{"compound": "Al1 As1 S1 Zn1", "space_group": "P2₁/m", "system": "temperature: 300", "method": "ML-r2SCAN+rVV10", "lattice contribution to the thermal conductivity at room temperature (directional average, single isotope per element, r2SCAN + BTE) [W/m-K]": 12.3}
{"compound": "Li5 Nb1 O4", "space_group": "P3", "method": "ML-r2SCAN and HSE06", "ε(0)": 12.9}
{"compound": "Sr4Te3S", "space_group": "P2/c", "method": "ML-HSE", "ion-clamped dielectric constant": 5.07}
{"compound": "Ru(0001) on SnO2(100) (rutile structure)", "method": "ML-r2SCAN+rVV10 with HSE06 band edges", "n-SBH [eV]": 0.06}
{"compound": "Ge1 O6 Pb1 Pd1", "space_group": "C2/c", "method": "ML-r²SCAN", "hole effective mass m_h* [m₀]": 3.11}
{"compound": "Cl8 Mn1 Sn2 Tl1", "space_group": "P1̄", "method": "ML-r2SCAN+U+rVV10", "conduction-band effective mass [m₀]": 3.0}
{"compound": "Be1 Cs1 Se3 Tb1", "space_group": "Cmcm", "method": "ML-r²SCAN", "compression modulus [GPa]": 26.9}
{"compound": "Si2CdTeO6", "space_group": "C2/c", "method": "ML-r²SCAN", "formation energy [eV per atom]": -2.12}